Learned estimates of DFT results for possibly hypothetical materials (not simulated directly).

[ML-r2SCAN + spin-orbit coupling] hexagonal BrHSZn in P6_3mc, #186: valence spin splitting = 0.06 meV
[ML-r2SCAN + spin-orbit coupling] tetragonal KNa2Se4Ta in I-42m, #121: valence spin splitting = 0.19 meV
[ML-r2SCAN + spin-orbit coupling] Na2CuH3 in Cmce: valence spin splitting = 0.00 meV
[ML-r2SCAN + spin-orbit coupling] orthorhombic Ag2Pm2Se7Y2 in Cmcm, #63: valence spin splitting = 0.00 meV
[ML-r2SCAN + spin-orbit coupling] orthorhombic CsInP2Rb2 in Ibam, #72: valence spin splitting = 0.00 meV
[ML-r2SCAN + spin-orbit coupling] rhombohedral Br8CaLi3Na3 in R-3m, #166: valence spin splitting = 0.00 meV
[ML-r2SCAN + spin-orbit coupling] monoclinic BeF6K2Sn in P2_1/m, #11: valence spin splitting = 0.00 meV
[ML-r2SCAN + spin-orbit coupling] monoclinic F8SrY2 in C2/m, #12: valence spin splitting = 0.00 meV
[ML-r2SCAN + spin-orbit coupling] triclinic C26H22Br2La2O2 in P-1, #2: valence spin splitting = 0.00 meV
[ML-r2SCAN + spin-orbit coupling] CsMg2In2Cl7 in C2/m: valence spin splitting = 0.00 meV
[ML-r2SCAN + spin-orbit coupling] C11H10Cl4Po in Aea2: valence spin splitting = 5.81 meV
[ML-r2SCAN + spin-orbit coupling] Zn2ScSbO6 in C2/c: valence spin splitting = 0.00 meV
[ML-r2SCAN + spin-orbit coupling] C16H14BrN3O2 in P1: valence spin splitting = 0.43 meV
[ML-r2SCAN + spin-orbit coupling] triclinic CoGeSe5Sr2 in P-1, #2: valence spin splitting = 0.00 meV
[ML-r2SCAN + spin-orbit coupling] monoclinic Ba2Sb3 in P2_1/c, #14: valence spin splitting = 0.00 meV
[ML-r2SCAN + spin-orbit coupling] Hf3H10C8S4O6 in Pnma: valence spin splitting = 0.00 meV
[ML-r2SCAN + spin-orbit coupling] BaRaTa4O12 in P21/c: valence spin splitting = 0.00 meV
[ML-r2SCAN + spin-orbit coupling] Rb3Ga2H9 in P63/mmc: valence spin splitting = 0.00 meV
[ML-r2SCAN + spin-orbit coupling] triclinic NiO6Sr2Te in P-1, #2: valence spin splitting = 0.00 meV
[ML-r2SCAN + spin-orbit coupling] tetragonal Ca2Cs2H7K in I4/mmm, #139: valence spin splitting = 0.00 meV
[ML-r2SCAN + spin-orbit coupling] rhombohedral F12In3RbTl2 in R-3m, #166: valence spin splitting = 0.00 meV
[ML-r2SCAN + spin-orbit coupling] BaY2HgO5 in P4/mbm: valence spin splitting = 0.00 meV
[ML-r2SCAN + spin-orbit coupling] Tl2PoI2Cl4 in I4/mmm: valence spin splitting = 0.00 meV
[ML-r2SCAN + spin-orbit coupling] orthorhombic CoH8Na5 in Cmmm, #65: valence spin splitting = 0.00 meV
[ML-r2SCAN + spin-orbit coupling] triclinic Ag2GaS4Tl in P1, #1: valence spin splitting = 3.86 meV
[ML-r2SCAN + spin-orbit coupling] triclinic AlCa4HO19Ti3Zr4 in P-1, #2: valence spin splitting = 0.00 meV
[ML-r2SCAN + spin-orbit coupling] monoclinic O3Sb2 in P2_1/c, #14: valence spin splitting = 0.00 meV
[ML-r2SCAN + spin-orbit coupling] monoclinic AsBa3Sb in P2_1/c, #14: valence spin splitting = 0.00 meV
[ML-r2SCAN + spin-orbit coupling] monoclinic BrCl2In in C2/m, #12: valence spin splitting = 0.00 meV
[ML-r2SCAN + spin-orbit coupling] orthorhombic Ag2AlF9Fr2Ge in Pnnm, #58: valence spin splitting = 0.00 meV
[ML-r2SCAN + spin-orbit coupling] triclinic AuCO2 in P-1, #2: valence spin splitting = 0.00 meV
[ML-r2SCAN + spin-orbit coupling] orthorhombic Al3Br2KO4 in Amm2, #38: valence spin splitting = 0.12 meV